| Crystal | Symmetry | Theory | Static refractive index n(0) |
|---|---|---|---|
| Ti<sub>2</sub>PbO<sub>6</sub> | P-31m | ML-r2SCAN shifted to the HSE06 gap | 2.42 |
| Br₂Cl₄MoRb₂ | I4/mmm, no. 139 | ML-r2SCAN+U+rVV10 shifted to the HSE06 gap | 1.91 |
| TaRaF<sub>6</sub> | C2/m | ML-r2SCAN shifted to the HSE06 gap | 1.521 |
| PdCs<sub>2</sub>Ag<sub>2</sub>S<sub>3</sub> | C2 | ML-r2SCAN+rVV10 shifted to the HSE06 gap | 2.29 |
| C<sub>10</sub>H<sub>17</sub>NO<sub>5</sub>P | Imm2 | ML-r2SCAN+rVV10 shifted to the HSE06 gap | 1.64 |
| Al2Te2S | P-43m | ML-r2SCAN+rVV10 shifted to the HSE06 gap | 2.47 |
| C<sub>20</sub>H<sub>34</sub>I<sub>2</sub>NiO<sub>10</sub> | P-1 | ML-r2SCAN+rVV10 shifted to the HSE06 gap | 1.68 |
| Cu<sub>3</sub>TlNb<sub>2</sub>K<sub>6</sub>S<sub>11</sub> | P-1 | ML-r2SCAN+rVV10 shifted to the HSE06 gap | 2.23 |
| TlAlO<sub>4</sub>H<sub>2</sub> | Pc | ML-r2SCAN+rVV10 shifted to the HSE06 gap | 1.88 |
| PaCs<sub>5</sub>O<sub>5</sub> | C2/m | ML-r2SCAN+rVV10 shifted to the HSE06 gap | 1.87 |
| CaCs<sub>4</sub>H<sub>6</sub> | Cmcm | ML-r2SCAN shifted to the HSE06 gap | 1.71 |
| Co2FeSiO6 | R3 | ML-r2SCAN+U shifted to the HSE06 gap | 2.19 |
| AgGa3As2Te2 | P-4m2 | ML-r2SCAN+rVV10 shifted to the HSE06 gap | 3.26 |
| Li2TiSe3 | C2/m | ML-r2SCAN shifted to the HSE06 gap | 3.21 |
| BiI<sub>2</sub>Cl | Imm2 | ML-r2SCAN+rVV10 shifted to the HSE06 gap | 2.42 |
| K4LiAlO4 | Pbca | ML-r2SCAN shifted to the HSE06 gap | 1.62 |